{"formula": "ordered Li₀.₅Rb₀.₅Br", "sg": "R3̄m, rhombohedral", "xc": "ML-DFT (r2SCAN)", "estimated E_gap [eV]": 5.0}
{"formula": "a-La₈₂N₁₂O₆ (density 2.374 g/cm³)", "xc": "ML-DFT (r2SCAN)", "remark": "a learned potential made the glass", "static relative permittivity εr": 18}